Estimates, from a fitted model

Columns: ML-estimated formation enthalpy [eV/atom]; ML-estimated melting point [kelvin]; ML-estimated linear thermal expansion coefficient [10⁻⁶ K⁻¹]; ML-estimated thermal conductivity [W/(m K)]; ML-estimated average atomic volume [Å³]
CuF4Li2 is -2.65 964 20.5 2.61 10.25
FeH2MoO5 is -1.56 902 13.6 1.90 11.51
Br5Fe3 is -0.78 849 22.5 1.81 25.0
Ir0.39V0.61O2 is -1.82 1655 5.8 10.7 10.45
Co4MnZn3 is -0.13 1348 13.4 30.3 12.18
Gd0.3Sc0.7CoO2.968 is -2.61 1942 9.2 4.28 9.86
PdTa2 is -0.22 2172 8.2 24.1 16.84
rhombohedral dysprosium oxyfluoride is -4.22 2417 12.5 5.5 13.13
O14ReSr2V4 is -2.56 1378 11.4 1.92 13.71
CNiS3 is -0.22 986 15.4 4.72 16.61
O3SmSn [Pnma] is -2.79 1754 9.5 2.16 14.45
ClF2O2Rb is -1.09 382 51.8 0.70 18.21
Cu6P4S9 is -0.28 900 11.4 1.93 18.34
lanthanum dicyanamide is 0.01 795 14.7 4.86 14.45
HfLa is -0.04 1601 7.6 12.2 29.8
BaH2N2O7 is -1.10 630 29.0 1.34 12.15
H5O7 is -0.28 231 38.5 2.53 9.46
ZnSn4 is -0.03 469 17.8 29.7 25.7
Pd4Si is -0.48 1497 12.9 35.9 14.31
AlSe is -0.98 1375 10.2 14.3 24.3
InO2 is -1.53 1816 8.0 13.0 11.99
Ga2SeO2 is -1.75 1444 8.4 5.8 16.86
GeH2KNdO5 is -2.26 1202 14.6 1.62 12.72
Ca9Er2P8 is -1.39 1956 13.2 2.06 24.2
GaSi2Ti [Fm-3m] is -0.43 1396 11.9 30.0 14.84
H2Se is -0.06 298 26.3 4.19 17.22
AlBrO is -2.54 1148 16.9 5.6 18.42
TaCu2HS5 is -0.59 977 13.0 2.51 20.0
GaSc2Ti is -0.44 1573 11.7 14.9 19.87
GdS2 is -1.96 1835 13.5 2.13 20.7
Cl6Cs2NaRh is -1.74 863 34.6 0.70 27.6
Ca3Cl21Cr2Li3Na6 is -2.09 796 28.7 0.83 23.1